Estimates, from a fitted model

Columns: ML-estimated Debye temperature θ_D [K]; ML-estimated formation enthalpy per atom [eV/atom]
SrMg(SiO3)2 = 590 -3.33
Ga20TeW4 = 260 -0.10
ytterbium platinum silicide (Yb2Pt3Si) = 220 -1.11
tetragonal lithium iron antimonide (LiFeSb) (P4/nmm, tetragonal) = 260 -0.33
MgAlFe2 intermetallic = 450 -0.12
scandium vanadium silicide (Sc2V3.9Si0.1) = 290 -0.06
Pm-3m MgScO6 = 570 -1.92
FeNiSi0.25Sn0.75 = 320 -0.21
GdBiAu = 180 -0.75
Cr0.99Fe0.01O2 = 720 -2.08
BiEuOS2 = 230 -1.71
Er(OCu)2 = 310 -1.98
Mg9Fe2 intermetallic = 380 0.06
ReSn12 intermetallic = 190 -0.03
strontium samarium copper oxide (SrSmCuO4) = 420 -2.58
YCo2Al2Nb intermetallic = 420 -0.45
LaLi3Rh4S12 = 350 -0.96
strontium aluminum gallium silicide (SrAl0.83Ga0.17Si) = 320 -0.48
Ti2AlC0.4N0.6 = 730 -1.04
niobium mercury selenide (NbHgSe2) = 170 -0.77
LaAl13 = 440 -0.16
Ca2Fe2S3O5 = 380 -1.92
Hf0.1Zr0.9W2O8 = 320 -2.62
LaAu2B2C = 300 -0.36
cadmium copper nitride (CdCu2N2) = 310 0.33
Li2GaPd intermetallic = 290 -0.53
barium chromium ruthenium arsenide (BaCrRuAs2) = 260 -0.68
Fe2SnRh intermetallic = 310 -0.22
CaFe3Ti intermetallic = 360 -0.07
SrFe2P2O = 400 -1.26
hexagonal Ba0.38Sr0.62Pb3 intermetallic (P6_3/mmc, hexagonal) = 130 -0.44
ZnGa = 290 -0.06